# Neural-network predictions for materials that may not exist

When Sc2AlC MAX phase is calculated with ML-DFT-HSE06, the estimated E_gap is 0.0 eV.
When Li5PO5 (C2/c) is calculated with ML-DFT-HSE06, the estimated E_gap is 6.9 eV.
When MgCoMoO4 (Imma) is calculated with ML-DFT-HSE06, the estimated E_gap is 2.1 eV.
When Ra7Th7ZrTiTl14S32 (P-1) is calculated with ML-DFT-HSE06, the estimated E_gap is 1.9 eV.
When BaCr10Te16 (P-1) is calculated with ML-DFT-HSE06, the estimated E_gap is 0.0 eV.
We ran an ML model of an optimally tuned hybrid with spin-orbit coupling on AgSrInSe3 (Cm) and found that its estimated E_gap is 1.4 eV.
We ran ML-DFT-HSE06 on RuAl4 (Cm) and found that its estimated E_gap is 0.0 eV.
We ran ML-DFT-HSE06 on Zr5Sn2Si (I4/mcm) and found that its estimated E_gap is 0.0 eV.
When MgF2 (Fmm2) is calculated with ML-HSE06+D3, the estimated E_gap is 9.1 eV.
When MnOs2 (P63/mmc) is calculated with ML-DFT-HSE06, the estimated E_gap is 0.0 eV.
We ran ML-DFT-HSE06 on Ba2CdTeO6 (Fm-3m) and found that its estimated E_gap is 2.7 eV.
We ran ML-DFT-HSE06 on Rb2Na2PuSe4 (Fddd) and found that its estimated E_gap is 1.3 eV.
When BiInSe3 (Pcca) is calculated with ML-DFT-HSE06, the estimated E_gap is 1.5 eV.
We ran ML-DFT-HSE06 on SP3O11 (I41/amd) and found that its estimated E_gap is 1.3 eV.
We ran ML-GW (G₀W₀@r2SCAN) on BeZn2As2 (P42/nmc) and found that its estimated E_gap is 1.1 eV.
We ran ML-DFT-HSE06 on La2FeAgH6 (Fm-3m) and found that its estimated E_gap is 0.0 eV.
When Li11RhMo6I24 (P1) is calculated with ML-DFT-HSE06, the estimated E_gap is 2.0 eV.
When Rb6Te2H3S3I5 (Cmmm) is calculated with ML-evGW0, the estimated E_gap is 4.2 eV.
When Rb2Al3NO8 (Fd-3m) is calculated with ML-DFT-HSE06, the estimated E_gap is 4.4 eV.
When TlSrNbS4 (P21/m) is calculated with ML-DD-RSH-CAM with spin-orbit coupling, the estimated E_gap is 3.4 eV.
We ran ML-GW (G₀W₀@r2SCAN) on BaBeH4 (P4/nmm) and found that its estimated E_gap is 5.1 eV.
When Cs6Ag3Sb2Au (I41/amd) is calculated with ML-GW (G₀W₀@r2SCAN), the estimated E_gap is 1.9 eV.
When Rb24V7O25(SO3) (P1) is calculated with ML-DFT-HSE06, the estimated E_gap is 1.8 eV.
When CdSe (P63mc) is calculated with ML-DD-r2SCANH with spin-orbit coupling, the estimated E_gap is 1.8 eV.
When Ba3O2(O2) (P63/mmc) is calculated with ML-DFT-HSE06, the estimated E_gap is 3.5 eV.
When Be7ZnSn8Sb16 (I-4) is calculated with ML-HSEsol, the estimated E_gap is 0.6 eV.
When Ba3Al2S6 (P1) is calculated with an ML model of an optimally tuned hybrid with spin-orbit coupling, the estimated E_gap is 4.8 eV.
We ran ML-DFT-HSE06 on NiAl2O2F6 (P1) and found that its estimated E_gap is 2.5 eV.
We ran ML-DFT-HSE06 on Ca2ZnGeO4 (I-42m) and found that its estimated E_gap is 2.6 eV.
When SCu6Sn5 (P63mc) is calculated with ML-DFT-HSE06, the estimated E_gap is 0.0 eV.
We ran ML-DFT-HSE06 on H26C20SeO5F2 (P-1) and found that its estimated E_gap is 4.5 eV.
When Sr3Ga2SnO8 (P-3m1) is calculated with ML-DFT-HSE06, the estimated E_gap is 4.2 eV.